# Learned estimates of DFT results for possibly hypothetical materials (not calculations)

Cs$_2$SiTeSe$_2$ in C2/m was studied in ML-r2SCAN, where its electronic permittivity by r2SCAN equals 3.80.
K$_4$Gd$_7$Nb$_7$In$_2$O$_{33}$ in Cmc2$_1$ was studied in ML-r2SCAN, where its electronic permittivity by r2SCAN equals 4.10.
Au2In2SeS3 in C2 was studied in ML-HSE06, where its electronic permittivity equals 6.41.
Within ML-r2SCAN, CaNPO$_6$ in P6$_3$/m is found to have an electronic permittivity by r2SCAN of 2.68.
Within ML-r2SCAN, SrAs8 in P-1 is found to have an electronic permittivity of 12.1.
Within ML-HSE06, Mg$_2$CdZn$_2$S$_5$ in Cm is found to have an electronic permittivity of 4.52.
Sr$_2$HfO$_4$ in Pbam was studied in ML-r2SCAN0, where its electronic permittivity equals 3.39.
Ba$_3$Hf$_2$O$_7$ in Cmc2$_1$ was studied in ML-r2SCAN, where its electronic permittivity by r2SCAN equals 4.10.
SrCaSn in Pnma was studied in ML-r2SCAN, where its electronic permittivity by r2SCAN equals 13.2.
Ag$_2$Ga$_2$SeS$_3$ in C2 was studied in ML-HSE06, on the structure from r2SCAN, where its electronic permittivity in HSE06 equals 6.06.
Within ML-r2SCAN, RaSrZr$_2$Ge$_2$S$_5$O$_5$ in C2/c is found to have an electronic permittivity of 4.72.
BeAt$_2$Se$_3$ in P4$_2$/mnm was studied in ML-r2SCAN, where its electronic permittivity by r2SCAN equals 8.7.
Within ML-r2SCAN, ScInS$_3$ in P3m1 is found to have an electronic permittivity by r2SCAN of 6.29.
Within ML-r2SCAN, Bi6WO12 in R-3 is found to have an electronic permittivity by r2SCAN of 5.99.
Within ML-HSE06, on the structure from r2SCAN, Lu$_2$MgHfO$_6$ in Ibca is found to have an electronic permittivity of 3.58.
Within ML-r2SCAN+U and HSE06, Cs$_4$CaNi$_3$F$_{12}$ in R3 is found to have an electronic permittivity of 2.32.
Within ML-r2SCANh, NaLiO in P222$_1$ is found to have an electronic permittivity of 2.67.
Ba$_6$Y$_2$W$_3$O$_{18}$ in R$\bar{3}$m was studied in ML-r2SCAN, where its electronic permittivity by r2SCAN equals 4.35.
Within ML-HSE06, SrTeF$_6$ in Fdd2 is found to have an electronic permittivity of 2.27.
Within ML-r2SCAN, Sc$_3$InSe$_6$ in P3m1 is found to have an electronic permittivity by r2SCAN of 7.79.
Sr$_4$AsI$_5$ in P2/m was studied in ML-r2SCAN, where its electronic permittivity by r2SCAN equals 3.91.
Within ML-r2SCAN and HSE06, CaEu3H4I3Cl in P4/nmm is found to have an electronic permittivity of 4.19.
Within ML-r2SCAN+U and HSE06, Mn(CO3)2 in Pa-3 is found to have an electronic permittivity of 2.74.
BaY$_2$Ge$_3$O$_{10}$ in Cmcm was studied in ML-r2SCAN, where its electronic permittivity equals 3.56.
MnSi4P4 in P1 was studied in ML-HSE06, where its electronic permittivity equals 13.9.
Within ML-r2SCAN, C18H10Cl2N2O4 in P21/c is found to have an electronic permittivity by r2SCAN of 3.35.
LiAl5S8 in F-43m was studied in ML-HSEsol, where its electronic permittivity equals 5.27.
CsLuSe2 in R-3m was studied in ML-r2SCAN, where its electronic permittivity equals 5.15.
Within ML-r2SCAN and HSE06, La$_2$Zn$_2$O$_5$ in C2/m is found to have an electronic permittivity of 4.08.
K$_2$ThTi$_4$N$_8$ in Cmc2$_1$ was studied in ML-r2SCAN, where its electronic permittivity by r2SCAN equals 7.10.
LiV(PO4)F in P-1 was studied in ML-HSE06, where its electronic permittivity equals 2.96.
La$_4$P$_4$O$_8$N$_4$H$_4$·4H$_2$O in P$\bar{1}$ was studied in ML-HSE06, where its electronic permittivity equals 3.03.